Machine-learning estimates, not calculations

Within surrogate r²SCAN+rVV10, Pbcn FeAl3Si2(110) on Im-3m Ta(110) is found to have a W_sep of 3.8 J m⁻². Within surrogate r²SCAN+rVV10, Pm-3n Nb3Ge(111) on R-3m Sb2Te3(0001) (remark: this method failed a lab check: work of separation) is found to have a W_sep of 2.4 J m⁻². Within surrogate r²SCAN+rVV10, iridium (111)/TiO2-terminated cubic perovskite-type strontium titanate (001) (remark: this method failed a lab check: a work of adhesion's change between two substrates) is found to have a W_sep of 1.5 J m⁻². Within surrogate r²SCAN+rVV10, Ce(111) on Ca-ended CaSnO3(010) (orthorhombic perovskite structure) (remark: this method failed a lab check: a work of adhesion's change between two substrates) is found to have a W_sep of 1.6 J m⁻². lithium (100) (Im-3m) on top of ErMg (100) (Pm-3m) was studied in surrogate r²SCAN+rVV10, where its W_sep equals 1.4 J m⁻². Pm-3m LaCd(100) on Fm-3m TiC(100) was studied in surrogate r²SCAN+rVV10, where its W_sep equals 2.3 J m⁻². Within surrogate r²SCAN+rVV10, Na4OI2 (001) (I4/mmm) on top of potassium bromide (100) (Fm-3m) is found to have a W_sep of 0.3 J m⁻². Fddd TiGe2(001) on Cmc21 Si2N2O(010) was studied in surrogate r²SCAN+rVV10 (remark: this method failed a lab check: work of separation), where its W_sep equals 2 J m⁻². Within surrogate r²SCAN+rVV10, P-3m1 SnS2(0001) on I4/mmm Rb2HgO2(101) is found to have a W_sep of 0.2 J m⁻². Within surrogate r²SCAN+rVV10, Pm-3m FeCo(110) on F-43m BAs(110) (remark: this method failed a lab check: work of separation) is found to have a W_sep of 3 J m⁻². tin monoxide (001) (P4/nmm) on top of lithium fluoride (100) (Fm-3m) was studied in surrogate r²SCAN+rVV10, where its W_sep equals 0.2 J m⁻². Within surrogate r²SCAN+rVV10, tantalum diboride (10-11) (P6/mmm) on top of vanadium diboride (10-12) (P6/mmm) is found to have a W_sep of 3.5 J m⁻². Within surrogate r²SCAN+rVV10, P6/mmm YB2(10-10) on Fd-3m LiGa(111) is found to have a W_sep of 3 J m⁻². Within surrogate r²SCAN+rVV10, Ba3Nb2O8 (01-12) (R-3m) on top of lanthanum fluorosulfide (001) (P4/nmm) is found to have a W_sep of 0.9 J m⁻². NdRhO3 (001) (Pnma) on top of sodium lutetium sulfide (10-14) (R-3m) was studied in surrogate r²SCAN+rVV10, where its W_sep equals 1.2 J m⁻². yttrium hexaboride (110) (Pm-3m) on top of barium indate (100) (Ima2) was studied in surrogate r²SCAN+rVV10 (remark: this method failed a lab check: work of separation), where its W_sep equals 2.3 J m⁻². Within surrogate r²SCAN+rVV10, lanthanum monosulfide (100) (Fm-3m) on top of Pt2Si3 (10-10) (P63/mmc) is found to have a W_sep of 1.7 J m⁻². I4/mmm Y2BiO2(001) on Pm-3m NbRh3(100) was studied in surrogate r²SCAN+rVV10, where its W_sep equals 3.5 J m⁻². Within surrogate r²SCAN+rVV10, Pm-3m SrTl(100) on P42/mnm SnO2(110) (remark: this method failed a lab check: work of separation) is found to have a W_sep of 2.5 J m⁻². platinum silicide (100) (Pnma) on top of Ir3Si4 (100) (Pnma) was studied in surrogate r²SCAN+rVV10, where its W_sep equals 4.3 J m⁻². Pd(111) on TaN(11−20) (ε-TaN structure) was studied in surrogate r²SCAN+rVV10 (remark: this method has passed no lab check, and failed one on pairs that react), where its W_sep equals 2.3 J m⁻². Within surrogate r²SCAN+rVV10, rhodium (001)/CoO-terminated delafossite-type PtCoO2 (01−11) (remark: this method has passed no lab check, and failed one on pairs that react) is found to have a W_sep of 3 J m⁻². Within surrogate r²SCAN+rVV10, tantalum carbide (100) (Fm-3m) on top of calcium zirconate (100) (Pnma) (remark: this method failed a lab check: work of separation) is found to have a W_sep of 1.8 J m⁻². Within surrogate r²SCAN+rVV10, ZrW2 (110) (Fd-3m) on top of cobalt disilicide (110) (Fm-3m) is found to have a W_sep of 5.2 J m⁻².